These calculated values have been blurred a little, so none is exact.

With exchange and correlation described by approximate r²SCAN (Ansatz, on VASP's structure), the change in n-type Schottky barrier height for the gallium dopant replacing silicon at site 1 of plane 1, next to 3 Ti, 2 Ge and 1 Si atoms, at the interface between Si0.5Ge0.5 and amorphous Ti0.62(Si,Ge)0.38 (sample 3) is about 0.0 eV.
For a Mg-for-Zr substitution next to a F interstitial defect in monoclinic O2Zr (remark: Mg_Zr–F_i(-1) can rearrange into a lower defect; Mg_Zr–F_i can rearrange into a lower defect), approximate hybrid DFT (HSE06) gives the metastable ε(2-/-) − E_v as about 2.44 eV.
The approximate HSE06 + SOC change in n-type Schottky barrier height for substitutional S on Si site 15, coordinated by 6 Ti and 2 Si, on the film side of the interface between Si and amorphous Ti0.50Si0.50 (wide sample 8) is about -0.09 eV.
The approximate DFT (r2SCAN) prediction for the metastable ε(3+/4+) − E_v of an O-for-N substitution next to a N vacancy defect in 2H-AlN (remark: O_N–v_N(+4) may not be converged) is -0.06 eV.
Modelling N in place of Ge or Si at the interface of Si0.5Ge0.5 on Si(001) (1.69×10¹⁴ per cm²) (remark: another sort of site lies lower; the alloy is an ordered stand-in) with approximate hybrid DFT (HSE06), one finds that the E_seg (relative to bulk Si0.5Ge0.5) is about -0.3 eV.
For a PbI2/HfS2 van der Waals heterostructure (remark: this method failed a lab check: barrier for holes), the approximate r²SCAN+rVV10 with HSE06 band edges band offset VBM(HfS2) − VBM(PbI2) is 0.11 eV.
The approximate DFT (r2SCAN) migration barrier ΔE_m in all three dimensions (upper limit) for W migration by the interstitial mechanism in LaAlO3 (R-3c, rhombohedral, charge +2, unpaired electrons: 2) (remark: If the spin changes on the way, to 0 unpaired electrons, the barrier in r2SCAN could be as low as 1.05 eV, or lower if opposite spins part; If the spin changes on the way, to 0 unpaired electrons, the barrier in HSE06 could be as low as 1.02 eV, or lower if opposite spins part) is about 1.50 eV.
For an Al-for-Zn substitution next to a Zn vacancy defect in sphalerite (SZn), the binding energy of the complex for neutral pair from neutral constituents (positive = bound) expected from approximate hybrid DFT (HSE06) is about 3.36 eV.
In approximate hybrid DFT (HSE06), the metastable E_c − ε(2-/-) associated with a Be-for-Ga substitution next to an O-for-As substitution in ZB AsGa (remark: the host may rearrange around Be_Ga–O_As(-2)) is -0.1 eV.
The 3D migration barrier that approximate DFT (r2SCAN) assigns to O-vacancy-assisted migration of O-site S in bixbyite In2O3 (Ia-3, #206, q=+2) is about 2.9 eV.
At the approximate hybrid DFT (HSE06) level, the binding energy of the complex for neutral pair from neutral constituents (positive = bound) for an Al-for-Hf substitution next to a Sr-for-Hf substitution in hafnium zirconium oxide (HfZrO4) (Pc, #7, alloy in an ordered configuration) (remark: the host may rearrange around Al_Hf–Sr_Hf(0)) is 1.70 eV.
For P21/c As2S3(010) on P-3m1 Ge2Sb2Te5(0001), the band offset VBM(As2S3) − VBM(Ge2Sb2Te5) at the approximate r²SCAN+rVV10 with HSE06 band edges level of theory is -1.87 eV.
Approximate r²SCAN+rVV10 with HSE06 band edges | a ZrS2/Mo0.5W0.5Se2 van der Waals heterostructure (remark: this method failed a lab check: barrier for holes) | band offset VBM(Mo0.5W0.5Se2) − VBM(ZrS2) | 1.29 eV
This section concerns Se in place of P at the interface of In0.5Al0.5P on In0.5Ga0.5P(001) (0.78×10¹⁴ per cm²), whose E_seg (relative to bulk In0.5Ga0.5P) in approximate DFT (r2SCAN) is about 0.03 eV.
At the approximate DFT (r2SCAN) level, the migration barrier ΔE_m in all three dimensions (upper limit) for Ru-vacancy-assisted migration of Ru-site Sn in hcp Ru (P63/mmc, #194) is 2.48 eV.
According to approximate hybrid DFT (HSE06), the E_seg (relative to bulk In0.5Al0.5As) for the In0.5Al0.5As/In0.5Ga0.5As(001) heterojunction with an interfacial Bi_As defect (1.44×10¹⁴ atoms/cm²) equals about -0.17 eV.
We report the approximate DFT (r2SCAN) lowest obtained energy ΔE_min at 4.33 Å defect spacing and charge +2, measured from the closest-pair configuration for a Cl-for-O substitution next to a Zr-for-Al substitution in α-Al2O3 (R-3c, #167) as -0.12 eV.
In approximate r²SCAN with HSE06 band edges, the p-type barrier height associated with a HfGa3 contact to AlGaN2(000-1) (remark: this method failed its lab check) is about 2.73 eV.
